These calculated values have been blurred a little, so none is exact

A F–Ge defect pair (F_{i}–Ge_{Si}) in quartz (silica) (space group P3221) was studied in approximate HSE06 (remark: Ge_Si–F_i can rearrange into a lower defect; F_i can rearrange into a lower defect), where its binding energy Eb for Fermi level in the middle of the gap (> 0 is attractive) equals 0.51 eV.
A N–Mg defect pair (N_{O}–Mg_{Zr}) in m-zirconia was studied in approximate HSE06, where its binding energy Eb for Mg_{Zr}[2-] + N_{O}[4+] -> (Mg_{Zr}–N_{O})[2+] (> 0 is attractive) equals 2.96 eV.
A vacancy–S defect pair (V_{Ga}–S_{O}) in monoclinic gallium oxide was studied in approximate HSE06 (remark: S_O–v_Ga(+5) may not be converged; S_O–v_Ga can rearrange into a lower defect; S_O(+4) may not be converged; the host may rearrange around S_O(+4); v_Ga(+1) can rearrange into a lower defect; the host may rearrange around v_Ga(+1); v_Ga can rearrange into a lower defect), where its binding energy Eb for S_{O}[4+] + V_{Ga}[+] -> (S_{O}–V_{Ga})[5+] (> 0 is attractive) equals 7.29 eV.
Within approximate HSE06, a P–As defect pair (P_{C}–As_{Si}) in 4H-silicon carbide (space group P63mc) (remark: As_Si–P_C(0) can rearrange into a lower defect) is found to have a binding energy Eb for neutral pair from neutral constituents (> 0 is attractive) of 0.16 eV.
A vacancy–C defect pair (V_{P}–C_{P}) in zinc-blende indium phosphide was studied in approximate HSE06, where its binding energy Eb for C_{P}[-] + V_{P}[+] -> (C_{P}–V_{P})[0] (> 0 is attractive) equals 0.61 eV.
Within approximate HSE06, a N–N defect pair (N_{O}–N_{O}) in rhombohedral perovskite lanthanum aluminate is found to have a binding energy Eb for N_{O}[0] + N_{O}[3+] -> (N_{O}–N_{O})[3+] (> 0 is attractive) of 3.85 eV.
A N–F defect pair (N_{O}–F_{O}) in ferroelectric orthorhombic hafnium oxide was studied in approximate HSE06 (remark: F_O–N_O(+5) may not be converged), where its ε(5+/4+) − Ev equals 0.92 eV.
An Y–Sc defect pair (Y_{Al}–Sc_{Al}) in 2H-aluminum nitride was studied in approximate HSE06, where its binding energy Eb for Sc_{Al}[0] + Y_{Al}[0] + e⁻ -> (Sc_{Al}–Y_{Al})[-] (> 0 is attractive) equals 0.17 eV.
Vanadium migration by the vacancy mechanism in Pt (space group Fm-3m) (fcc, on Pt's site, paired with a vacancy of Pt) was studied in approximate r²SCAN (remark: In r2SCAN the guest polarises the host, so that the supercell has 14 Bohr magnetons at the lowest form, and 4 at the saddle), where its 3D migration energy barrier Em equals 1.82 eV.
A vacancy–C defect pair (V_{Ga}–C_{Ga}) in wurtzite gallium nitride (space group P63mc) was studied in approximate HSE06, where its binding energy Eb for neutral pair from neutral constituents (> 0 is attractive) equals 2.6 eV.
Cr_{i} diffusion in diamond-cubic carbon (net charge 0) was studied in approximate r²SCAN (remark: At the highest saddle the closed shell isn't the lowest electronic state), where its 3D migration energy barrier Em equals 3.4 eV.
La on Zr's site next to a vacancy of O in ZrSiO4 (space group I41/amd) was studied in approximate HSE06, where its binding energy Eb for La_{Zr}[0] + V_{O}[2+] -> (La_{Zr}–V_{O})[2+] (> 0 is attractive) equals 0.72 eV.
Within approximate r²SCAN, Cu_{i} diffusion in corundum alumina (singly positive) is found to have a migration barrier in the (0 0 1) plane of 2.48 eV.
A Ta–La defect pair (Ta_{Hf}–La_{Zr}) in ordered Hf0.5Zr0.5O2 (space group Pc) (ordered mixed crystal) was studied in approximate HSE06, where its binding energy Eb for neutral pair from neutral constituents (> 0 is attractive) equals 4.34 eV.
Within approximate HSE06, a titanium–oxygen divacancy (V_{Ti}–V_{O}) in tetragonal strontium titanate (remark: sensitive to the host's soft mode; the perfect host can distort, which the reference lacks; the host may rearrange around v_O–v_Ti(+2); a lower state of v_O–v_Ti(+2) may be missing; the host may rearrange around v_O–v_Ti(+1)) is found to have an ε(2+/+) − Ev of 1.08 eV.
Ti_{i} diffusion in zircon-type hafnium silicate (doubly positive, unpaired electrons: 2) was studied in approximate r²SCAN, where its migration energy (Em) parallel to [0 0 1] equals 0.28 eV.